# ML estimates for known or invented materials (not simulated directly)

With ML-r2SCAN+rVV10, we obtain for α-BaCu₂S₂(001) grown on cubic BaS(100) (remark: this method failed a lab check) a work of separation of 1.00 J/m².